In place of calculations or measurements, all entries below give a machine-learned model's estimate of what the named method would yield. Some random noise has been added.

The entry for Pt3Sn(111) bonded to litharge-type PbO(001) with B at 3.2 atoms per nm² in between (remark: not checked against measurements) records the ML-r2SCAN relaxed interfacial work of separation as about 0.1 J/m².
Modelling the Ir(111)/Pt-ended delafossite-type PtCoO2(0001) interface with a sheet density of 6.3e14 H atoms per cm² (remark: not checked against measurements) with ML-r2SCAN, one finds that the interfacial work of separation is 3.3 J/m².
For Sn(100) in contact with rock salt-type VC(110) across an interface containing S at an areal density of 10.3 nm^-2 (remark: not checked against measurements), the work of separation (relaxed separated slabs minus the joined interface, per unit area, with the impurity on its preferred side) expected from ML-r2SCAN is 0.2 J/m².
Our ML-r2SCAN estimate of the work of adhesion (energy per area to part the interface into relaxed surfaces, leaving the impurity where the energy is lower) for Ru(0001) on tungsten carbide-type TaN(10-10) with O impurities at 7.1e14 cm⁻² where the two meet (remark: not checked against measurements) is about 0.5 J/m².
As for Hf-ended SrHfO3(101) (orthorhombic perovskite structure) coated with In(101), with a sheet density of 3.0e14 F atoms per cm² at the boundary (remark: this method failed a lab check: a work of adhesion's change between two substrates), the work of separation with ML-r2SCAN+rVV10 comes out at 1.3 J/m².
System: Sn(100) deposited over B at a coverage of 1.25 ML on TiSi(001) (FeB structure) (remark: not checked against measurements); functional: ML-r2SCAN; work of adhesion (energy per area to part the interface into relaxed surfaces, leaving the impurity where the energy is lower): 1.02 J/m².
In the ML-r2SCAN+rVV10 description of Sn(100) deposited over 4.5e14 atoms/cm² of N on YF3(010) (β-YF3 structure) (remark: this method failed a lab check: a work of adhesion's change between two substrates), the relaxed work of separation (impurity left on the energetically preferred surface) is 0.63 J/m2.
Based on ML-r2SCAN+rVV10, the work of adhesion (energy per area to part the interface into relaxed surfaces, leaving the impurity where the energy is lower) for the Sc(0001)/B-ended aluminium diboride-type ZrB2(0001) stack with 11.5 atoms of N per square nanometre between the layers (remark: this method has passed no lab check, and failed one on pairs that react) is estimated at 2.5 J/m².
Within the ML-r2SCAN+rVV10 approximation, the work of separation (relaxed, with the impurity staying on whichever surface gives the lower energy) for an interface holding 13.5 atoms of Mn per square nanometre between Zn(0001) and TaB(111) (CrB structure) (remark: this method has passed no lab check, and failed one on pairs that react) takes the value 3.38 J/m².
ML-r2SCAN separation energy per unit area (after relaxation, impurity kept on the side that minimizes the energy) for the NiAl(110)/rutile-type MgF2(110) interface with N at an areal density of 6.3 nm^-2 (remark: not checked against measurements): 0.7 J/m2.
The ML-r2SCAN+rVV10 data give the work of separation after relaxation for the Cu(111)/cuprite-type Cu2O(111) boundary decorated with 11.8 H atoms per square nanometre (remark: this method failed a lab check: a work of adhesion's change between two substrates) as 1.4 J/m2.
Result for Pt(111) on tetragonal zirconia-type ZrO2(001) with 9.0 N atoms per square nanometre trapped beneath the film (remark: this method failed a lab check: a work of adhesion's change between two substrates), ML-r2SCAN+rVV10 level, relaxed work of separation (cost per unit area of detaching the film, with the impurity on the more favourable face): 0.17 J/m2.
ML-r2SCAN+rVV10 interfacial work of separation (both surfaces relaxed, impurity retained by the one that binds it more strongly) for Al(111) on fluorite-type SrF2(110) with a sheet density of 5.7e14 O atoms per cm² between them (remark: this method failed a lab check: a work of adhesion's change between two substrates): 0.8 J/m².
Note that the ML-r2SCAN+rVV10 work of separation (relaxed, with the impurity staying on whichever surface gives the lower energy) for the Ag(001)-on-ZrO2(101) (tetragonal zirconia structure) interface carrying Al at a dose of 4.4e14 cm^-2 (remark: this method failed a lab check: a work of adhesion's change between two substrates) is about 1.1 J/m2.
The ML-r2SCAN+rVV10 value of the relaxed separation work for Sb(0001) on Mo-ended SrMoO3(001) (cubic perovskite structure) with a sheet density of 8.8e14 S atoms per cm² where the two meet (remark: this method has passed no lab check, and failed one on pairs that react) is 0.5 J/m2.
